Machine-learning estimates, not calculations

Task: estimate the estimated hybrid DFT (HSE06) result for the Mg–Cu complex (Mg_Si–Cu_i) in 4H-carborundum.
Answer: E_b (Fermi energy at the valence band edge, energy released on pairing) 0.6 eV

Q: What does ML-hybrid DFT (HSE06) give for the F–Cu complex (F_O–Cu_i) in sapphire (aluminum(III) oxide)?
A: The E_b (F_O^{+} + Cu_i^{2+} -> (F_O–Cu_i)^{3+}, energy released on pairing) is -0.74 eV.

Task: estimate the ML-estimated hybrid DFT (HSE06) result for Ba on Hf's site next to Ni on Hf's site in monoclinic HfO2 in P21/c.
Answer: E_b (neutral defects, energy released on pairing) 1.63 eV